Task: estimate the ML-r²SCAN+U result for iron vanadium tantalum oxide (FeVTaO6) (space group P4_2nm, No. 102) (at T = 300 K).
Answer: lattice thermal diffusivity 1.61 mm²/s

Task: estimate the ML-r2SCAN meta-GGA result for Pt3In2Mg (space group Cmcm).
Answer: transverse sound velocity 1.95 km/s